At the ML-r²SCAN level, Pt3Be2Zn [P4/mmm] shows a shear modulus of 93 GPa.
At the ML-r²SCAN level, Y₂AuZn₇ [P-4m2] shows a shear modulus of 23.5 GPa.
According to ML-r²SCAN, Na₂Hf(PO₄)₂ [P-3] has a shear modulus of 28.5 GPa.
At the ML-r²SCAN level, Zn₂Co₅P₄Rh₆ [P-3m1] shows a shear modulus of 81 GPa.
At the ML-r2SCAN+rVV10 level, La₆Al₂Pd [P-31m] shows a shear modulus of 16.3 GPa.
According to ML-r²SCAN, Ca₂Sc₁₂ZnSn₃O₃ [Cmcm] has a shear modulus of 51 GPa.
At the ML-r2SCAN+D4 level, AuZnGa [F-43m] shows a shear modulus of 13.7 GPa.
At the ML-r²SCAN level, Rh4Pt3Sn [C2/m] shows a shear modulus of 90 GPa.